MnPd3Pt4 (C2/m) was studied in ML-r2SCAN meta-GGA, where its average interband dielectric loss factor ε″ over the 800–2500 nm band equals 66.9.